About these data: all values are estimated by a machine-learned model of the named method and are neither calculated nor measured. Some random noise has been added.

The ML-predicted HSE06 value of the binding energy for the nearest-neighbour configuration of Co at a site normally held by Si and Zn at an interstitial site in hafnon, HfSiO4 (remark: all defects neutral) is about 6.1 eV.
At the ML-predicted HSE06 level, the binding energy (separated minus paired, all defects neutral) for the nearest-neighbour pair of Sr on the In sublattice and O substituting for P in InP is 2.6 eV.
In this work, the binding energy (separated minus paired, all defects neutral) for the Nb_Cu substitutional defect paired with interstitial Pd at nearest-neighbour distance in cuprite Cu2O at the ML-predicted HSE06 level is 2.5 eV.
In ML-predicted HSE06, the pair binding energy (energy of the isolated neutral defects minus that of the neutral pair) associated with O occupying one S site next to F on the S sublattice in bulk 2H-MoS2 is about 0.43 eV.
Checked the ML-predicted HSE06 pair binding strength (energy by which the neutral pair lies below its separate neutral constituents) for rutile SnO2 containing a single Li interstitial and the Li_Sn substitutional defect as nearest neighbours and got about 3.85 eV.
The ML-predicted HSE06 binding energy (drop in energy from two distant neutral defects to one neutral pair) for 3C-SiC containing Se at a site normally held by C and Sb substituting for Si as nearest neighbours is about 0.39 eV.
Entry for the Ba_Zr substitutional defect and Co substituting for Zr in adjacent positions in the monoclinic ZrO2 lattice (remark: all defects neutral): ML-predicted HSE06 defect-defect binding energy = 0.25 eV.
In this work, the pair binding energy (neutral charge states, negative if unbound) for the centre in zinc-blende ZnSe resulting from the capture of one W atom in an interstitial position by a vacant Zn site at the ML-predicted HSE06 level is 4.4 eV.
With the ML-predicted HSE06 functional, the binding energy (cost of moving the two defects far apart, all species neutral) for a single F atom replacing O and one B atom in place of a host Hf atom in adjacent positions in the hafnon, HfSiO4 lattice works out to 6.3 eV.
For Re occupying one Si site and S on the O sublattice on neighbouring sites in SiO2, ML-predicted HSE06 gives the binding energy (energy released when two neutral defects form a neutral pair) as 1.7 eV.
ML-predicted HSE06 puts the neutral binding energy (referenced to the two isolated neutral defects, positive if pairing is favoured) for the B_Cu substitutional defect as a nearest neighbour of a single Cr interstitial in Cu2O at 2.2 eV.
Using ML-predicted HSE06, we find that the complex binding energy (sum of the two neutral formation energies minus that of the neutral pair) for the Zn_i defect with an interstitial Cl atom as its nearest neighbour in anatase TiO2 is 3.2 eV.
The short answer is that the ML-predicted HSE06 defect binding energy (pair and separate parts all uncharged, positive means bound) for the nearest-neighbour configuration of a single B atom replacing Be and one H atom in place of a host O atom in BeO is about 3.1 eV.
With exchange and correlation described by ML-predicted HSE06, the binding energy (neutral pair relative to its separate neutral parts, positive if bound) for the 1NN complex of Br occupying one As site with the Ti_Al substitutional defect in zinc-blende AlAs is about 0.61 eV.
Next is vanadium at an interstitial site and Cd at a site normally held by B on neighbouring sites in cubic BN, where ML-predicted HSE06 puts the pair stabilization energy (energy saved by combining two neutral defects into a neutral complex) at 4.6 eV.
Checked the ML-predicted HSE06 defect-pair binding energy (all species neutral, positive for attraction) for the nearest-neighbour configuration of an extra Zr atom between lattice sites and one Nb atom in place of a host Ga atom in GaAs (F-43m) and got about 1.58 eV.
The short answer is that the ML-predicted HSE06 defect binding energy (pair and separate parts all uncharged, positive means bound) for an interstitial O atom next to substitutional Ga on the Sr site in SrTiO3 (I4/mcm) is 4.31 eV.
